Machine-learning estimates, not calculations

At the ML-HSE06 level, S on O's site next to Y on Si's site in alpha-quartz SiO2 (P3221) shows a complex binding energy for S$_{\mathrm{O}}$[0] + Y$_{\mathrm{Si}}$[0] ⇌ (S$_{\mathrm{O}}$–Y$_{\mathrm{Si}}$)[0] (positive means attraction) of 2.06 eV.
According to ML-HSE06, the complex formed by C at the O position and an interstitial Na atom in monoclinic zirconia has a complex binding energy for C$_{\mathrm{O}}$[6+] + Na$_{\mathrm{i}}$[1+] ⇌ (C$_{\mathrm{O}}$–Na$_{\mathrm{i}}$)[7+] (positive means attraction) of -0.64 eV.
According to ML-estimated HSE06, the complex formed by a Ga antisite on the O site and Mn at the Ga position in β-gallium oxide has a complex binding energy for Ga$_{\mathrm{O}}$[5+] + Mn$_{\mathrm{Ga}}$[0] ⇌ (Ga$_{\mathrm{O}}$–Mn$_{\mathrm{Ga}}$)[5+] (positive means attraction) of 1.5 eV.
According to estimated HSE06, Mg on Hf's site next to Na on Hf's site in HfO2 (Pca21) has a complex binding energy for Fermi energy at the conduction band edge (positive means attraction) of -0.85 eV.
According to ML-HSE06, Ag on Zn's site next to Si on Zn's site in zinc-blende ZnS (F-43m) has a complex binding energy for neutral defects (positive means attraction) of 2.28 eV.
At the surrogate HSE06 level, the complex formed by F at the As position and Re at the B position in cubic boron arsenide (F$\bar{4}$3m) shows a complex binding energy for neutral defects (positive means attraction) of 2.53 eV.
At the ML-HSE06 level, the complex formed by an interstitial C atom and a N interstitial in aluminum nitride shows a complex binding energy for neutral defects (positive means attraction) of 2.58 eV.
According to surrogate HSE06, Cl on C's site next to Te on C's site in 4H-SiC (P63mc) has a complex binding energy for Cl$_{\mathrm{C}}$[1+] + Te$_{\mathrm{C}}$[2+] ⇌ (Cl$_{\mathrm{C}}$–Te$_{\mathrm{C}}$)[3+] (positive means attraction) of -0.41 eV.
At the surrogate HSE06 level, the complex formed by Fe at the Al position and an Al vacancy in α-alumina (R$\bar{3}$c) shows a complex binding energy for Fe$_{\mathrm{Al}}$[1+] + V$_{\mathrm{Al}}$[2+] ⇌ (Fe$_{\mathrm{Al}}$–V$_{\mathrm{Al}}$)[3+] (positive means attraction) of -0.23 eV.
At the ML-predicted HSE06 level, the complex formed by As at the Si position and a Ge interstitial in zinc-blende Si$_{0.5}$Ge$_{0.5}$ (compositionally ordered alloy) shows a complex binding energy for As$_{\mathrm{Si}}$[1+] + Ge$_{\mathrm{i}}$[0] + e⁻ ⇌ (As$_{\mathrm{Si}}$–Ge$_{\mathrm{i}}$)[0] (positive means attraction) of 0.3 eV.
At the ML-predicted HSE06 level, the complex formed by Ge at the Ga position and a Ga interstitial in gallium nitride shows a complex binding energy for Ge$_{\mathrm{Ga}}$[1+] + Ga$_{\mathrm{i}}$[1+] ⇌ (Ge$_{\mathrm{Ga}}$–Ga$_{\mathrm{i}}$)[2+] (positive means attraction) of -0.23 eV.
According to ML-HSE06, Ge on Mg's site next to interstitial Be in MgO (Fm-3m) has a complex binding energy for Ge$_{\mathrm{Mg}}$[2-] + Be$_{\mathrm{i}}$[0] ⇌ (Ge$_{\mathrm{Mg}}$–Be$_{\mathrm{i}}$)[2-] (positive means attraction) of 2 eV.
According to surrogate HSE06, the complex formed by Lu at the Ge position and an interstitial Cu atom in α-quartz germanium dioxide has a complex binding energy for Lu$_{\mathrm{Ge}}$[0] + Cu$_{\mathrm{i}}$[1+] ⇌ (Lu$_{\mathrm{Ge}}$–Cu$_{\mathrm{i}}$)[1+] (positive means attraction) of 1.65 eV.
According to surrogate HSE06, the complex formed by Se at the O position and Ta at the In position in monoclinic IGZO (P2/m) (compositionally ordered alloy) has a complex binding energy for Fermi energy at mid-gap (positive means attraction) of -0.06 eV.
At the ML-estimated HSE06 level, the complex formed by Sr at the Si position and Zr at the Si position in β-silicon nitride shows a complex binding energy for Sr$_{\mathrm{Si}}$[1-] + Zr$_{\mathrm{Si}}$[0] ⇌ (Sr$_{\mathrm{Si}}$–Zr$_{\mathrm{Si}}$)[1-] (positive means attraction) of 0.43 eV.
According to surrogate HSE06, Ge on Be's site next to interstitial H in wurtzite BeO (P63mc) has a complex binding energy for Fermi energy at mid-gap (positive means attraction) of 1.79 eV.
According to ML-HSE06, the complex formed by a S substitutional and an interstitial Cr atom in silicon has a complex binding energy for Fermi energy at the conduction band edge (positive means attraction) of 1.4 eV.
At the ML-predicted HSE06 level, the complex formed by Cl at the O position and N at the O position in bixbyite indium oxide (Ia$\bar{3}$) shows a complex binding energy for Cl$_{\mathrm{O}}$[1+] + N$_{\mathrm{O}}$[3+] ⇌ (Cl$_{\mathrm{O}}$–N$_{\mathrm{O}}$)[4+] (positive means attraction) of -1.09 eV.
According to estimated HSE06, the complex formed by P at the Hf position and a Zr interstitial in monoclinic ordered Hf$_{0.5}$Zr$_{0.5}$O$_2$ (Pc) (compositionally ordered alloy) has a complex binding energy for P$_{\mathrm{Hf}}$[3-] + Zr$_{\mathrm{i}}$[0] ⇌ (P$_{\mathrm{Hf}}$–Zr$_{\mathrm{i}}$)[3-] (positive means attraction) of 2.74 eV.
At the ML-predicted HSE06 level, the complex formed by a monovacancy and an interstitial Be atom in germanium shows a complex binding energy for V$_{\mathrm{Ge}}$[2-] + Be$_{\mathrm{i}}$[2+] ⇌ (V$_{\mathrm{Ge}}$–Be$_{\mathrm{i}}$)[0] (positive means attraction) of 2.32 eV.
According to ML-predicted HSE06, C on In's site next to Y on In's site in zinc-blende InP (F-43m) has a complex binding energy for Fermi energy at the valence band edge (positive means attraction) of 0.3 eV.
At the ML-estimated HSE06 level, interstitial Be next to interstitial Cl in wurtzite ZnO (P63mc) shows a complex binding energy for neutral defects (positive means attraction) of -0.13 eV.
According to ML-HSE06, the complex formed by Nb at the B position and Ti at the B position in zinc-blende boron nitride has a complex binding energy for Nb$_{\mathrm{B}}$[2+] + Ti$_{\mathrm{B}}$[1+] ⇌ (Nb$_{\mathrm{B}}$–Ti$_{\mathrm{B}}$)[3+] (positive means attraction) of -1.03 eV.
According to ML-predicted HSE06, C on Si's site next to Si on Hf's site in HfSiO4 (I41/amd) has a complex binding energy for C$_{\mathrm{Si}}$[1+] + Si$_{\mathrm{Hf}}$[1+] ⇌ (C$_{\mathrm{Si}}$–Si$_{\mathrm{Hf}}$)[2+] (positive means attraction) of 0.93 eV.
At the ML-predicted HSE06 level, the complex formed by a C interstitial and an interstitial Fe atom in diamond (carbon) shows a complex binding energy for C$_{\mathrm{i}}$[1-] + Fe$_{\mathrm{i}}$[0] ⇌ (C$_{\mathrm{i}}$–Fe$_{\mathrm{i}}$)[1-] (positive means attraction) of 4.67 eV.
According to ML-predicted HSE06, the complex formed by Mg at the Al position and Te at the As position in aluminum arsenide has a complex binding energy for Fermi energy at the valence band edge (positive means attraction) of 0.61 eV.
At the ML-estimated HSE06 level, Se on O's site next to interstitial Cr in hexagonal La2O3 (P-3m1) shows a complex binding energy for Se$_{\mathrm{O}}$[4+] + Cr$_{\mathrm{i}}$[4+] ⇌ (Se$_{\mathrm{O}}$–Cr$_{\mathrm{i}}$)[8+] (positive means attraction) of -1.83 eV.
At the ML-estimated HSE06 level, Ga on Sn's site next to Zr on Sn's site in rutile SnO2 (P42/mnm) shows a complex binding energy for neutral defects (positive means attraction) of 0.28 eV.
According to surrogate HSE06, the complex formed by Ca at the W position and Sn at the W position in 2H-tungsten disulfide (P6$_3$/mmc) has a complex binding energy for Ca$_{\mathrm{W}}$[1-] + Sn$_{\mathrm{W}}$[0] ⇌ (Ca$_{\mathrm{W}}$–Sn$_{\mathrm{W}}$)[1-] (positive means attraction) of 0.67 eV.